ML-r²SCAN predicts that the (110) surface plane of lead pyroantimonate (Ima2, orthorhombic) (from the bulk band edges) has an ionisation energy of 5.92 eV. ML-r²SCAN predicts that the (30-31) surface plane of GaIr3N2 (P6_3/mmc, hexagonal) has a r²SCAN adsorption energy of Cl of -1.12 eV. ML-r²SCAN gives a neutral O vacancy (VO) in Ta4Ca2Li3NaO14 (I4/mmm, tetragonal) (at the O-rich extreme) an E_f of 5.58 eV. ML-r²SCAN predicts that SnNa2SO6 (P2_1/c, monoclinic) (at T = 300 K) has a lattice thermal conductivity κ_l in the absence of isotopic disorder of 3.6 W/mK. ML-r²SCAN+U predicts that NiMnSnF6 (P312) has a formation enthalpy of -2.49 eV/atom. ML-r²SCAN+rVV10 with HSE06 band edges gives F-43m AlSb(110) on Aem2 Bi2TeO5(100) a valence band lineup (AlSb measured from Bi2TeO5) of 2.43 eV. ML-r²SCAN+rVV10 with HSE06 band edges gives the TaN(110)/ZrS3 monolayer contact (remark: this method failed a lab check) a Schottky barrier to the conduction band of -0.07 eV. ML-HSE06 predicts that Mn2Pu2La4Si2Se11 (C2/m, monoclinic) has an estimated energy gap of 1.31 eV.